A machine-learned model estimated all of the following values to approximate the stated functional; they are not calculations or measurements. Some random noise has been added.

Our ML-r2SCAN estimate of the relaxed work of adhesion for tantalum (110)/wurtzite-structured aluminum nitride (11-20) with C at a coverage of 0.23 ML between film and substrate (remark: not checked against measurements) is 2.1 J m⁻².
Here the relaxed work of separation (cost per unit area of detaching the film, with the impurity on the more favourable face) for palladium (111) on delafossite-structured PdCoO2 (01-12) with 8.7e14 O atoms per square centimetre where the two meet (remark: not checked against measurements) is given by ML-r2SCAN as about 1.2 J m⁻².
The ML-r2SCAN result for the relaxed interfacial work of separation of copper (111) on anti-CdI2-structured tantalum hemicarbide (01-12) with an amount of C equivalent to 2/3 ML trapped beneath the film (remark: not checked against measurements) is about 1.6 J m⁻².
Q: What is the ML-r2SCAN relaxed separation work (lower of the values for leaving the impurity on the film or on the substrate) for the bismuth (0001)/C49-structured hafnium disilicide (111) stack with B at a coverage of 1.14 ML between the layers (remark: not checked against measurements)? A: 0.5 J m⁻².
We report the ML-r2SCAN relaxed separation work for the molybdenum (110)-on-orthorhombic perovskite-structured lanthanum scandate (001) interface carrying 1.4e15 O atoms per square centimetre (remark: not checked against measurements) as about 0.92 J m⁻².
Note that the ML-r2SCAN interfacial work of separation (both surfaces relaxed, impurity retained by the one that binds it more strongly) for the interface between gold (001) and rock salt-structured titanium nitride (001) containing 0.90 ML of C (remark: not checked against measurements) is about 0.0 J m⁻².
Within the ML-r2SCAN approximation, the impurity-modified work of separation for the titanium nitride (001)/WC-terminated ζ-Fe2N-structured ditungsten carbide (110) stack with 7.5 atoms/nm² of B between the layers (remark: not checked against measurements) takes the value about 1.70 J m⁻².
Q: What is the ML-r2SCAN+rVV10 relaxed work of separation for aluminum (111) deposited over O at a coverage of 1/3 ML on fluorite-structured strontium fluoride (110) (remark: this method failed a lab check: a work of adhesion's change between two substrates)? A: about 0.6 J m⁻².
For the interfacial work of separation for palladium (001)/rock salt-structured niobium nitride (001) with 3.1e14 H atoms per square centimetre between film and substrate (remark: not checked against measurements), the ML-r2SCAN value is about 2.0 J m⁻².
